LaAu4Ga2Ti in R-3m | ML-r2SCAN | optical reflectivity R at 450 nm 53 %
Ga2Cu3Au2 in C2/m | ML-r2SCAN | optical reflectivity R at 450 nm 63 %
orthorhombic BaInMg in Pnma, orthorhombic | ML-r2SCAN | optical reflectivity R at 450 nm 52 %
Pd3Mg4 in R-3m | ML-r2SCAN | optical reflectivity R at 450 nm 55 %
monoclinic S4SeY4 in C2/m, monoclinic | ML-r2SCAN | optical reflectivity R at 450 nm 11 %
rhombohedral N2P2PdTa in R-3m, rhombohedral | ML-r2SCAN | optical reflectivity R at 450 nm 37 %
orthorhombic Cu10ErTi in Pmmm, orthorhombic | ML-r2SCAN | optical reflectivity R at 450 nm 54 %
RhHf2As in P4/mmm | ML-r2SCAN | optical reflectivity R at 450 nm 48 %
AuSn5Ge in Cm | ML-r2SCAN | optical reflectivity R at 450 nm 68 %
cubic AlRu2Zn in Fm-3m, cubic | ML-r2SCAN | optical reflectivity R at 450 nm 39 %
cubic TbSe (terbium monoselenide) in Fm-3m, cubic | ML-r2SCAN+rVV10 | optical reflectivity R at 450 nm 26 %
tetragonal CdSi2Y2 in P4/mbm, tetragonal | ML-r2SCAN | optical reflectivity R at 450 nm 50 %
tetragonal ordered In0.75Ga0.25Co2Ni3 in P4/mmm, tetragonal | ML-r2SCAN | optical reflectivity R at 450 nm 57 %
hexagonal CCrGaTi in P6_3mc, hexagonal | ML-r2SCAN | optical reflectivity R at 450 nm 48 %
Cd3GaAg8SnPb3 in P4mm | ML-r2SCAN | optical reflectivity R at 450 nm 72 %
tetragonal Ni12Sb3Sn in P4/mmm, tetragonal | ML-r2SCAN | optical reflectivity R at 450 nm 45 %
Ti2Co15Ru3Rh10 in Pm | ML-r2SCAN | optical reflectivity R at 450 nm 64 %
rhombohedral CuRhYZn in R3m, rhombohedral | ML-r2SCAN | optical reflectivity R at 450 nm 54 %
orthorhombic AuSn3Sr2 in Fmmm, orthorhombic | ML-r2SCAN | optical reflectivity R at 450 nm 48 %
monoclinic HfMg5Si3 in Cm, monoclinic | ML-r2SCAN | optical reflectivity R at 450 nm 55 %
orthorhombic In5MgPd2 in Immm, orthorhombic | ML-r2SCAN | optical reflectivity R at 450 nm 68 %
orthorhombic Co6LaSn6 in Immm, orthorhombic | ML-r2SCAN | optical reflectivity R at 450 nm 49 %
orthorhombic Al3Ge2La2MgPt in Amm2, orthorhombic | ML-r2SCAN | optical reflectivity R at 450 nm 54 %
tetragonal Al6Ca2CuFe2Zn4 in I4/mmm, tetragonal | ML-r2SCAN | optical reflectivity R at 450 nm 56 %
tetragonal Pd4Pt4Rh in I4/mmm, tetragonal | ML-r2SCAN | optical reflectivity R at 450 nm 70 %
orthorhombic CdMg3Sn3 in Cmmm, orthorhombic | ML-r2SCAN | optical reflectivity R at 450 nm 75 %
tetragonal Ga2MgTaZr in I-4m2, tetragonal | ML-r2SCAN | optical reflectivity R at 450 nm 46 %
cubic ordered MgAl0.6In0.4Ir2 in F-43m, cubic | ML-r2SCAN | optical reflectivity R at 450 nm 48 %
tetragonal IrPd9Sc2 in P4/mmm, tetragonal | ML-r2SCAN | optical reflectivity R at 450 nm 59 %
ScPd6Ge in P4/mmm | ML-r2SCAN | optical reflectivity R at 450 nm 60 %
orthorhombic NbV6W5 in Immm, orthorhombic | ML-r2SCAN | optical reflectivity R at 450 nm 55 %
rhombohedral AlAu4In2La in R-3m, rhombohedral | ML-r2SCAN | optical reflectivity R at 450 nm 64 %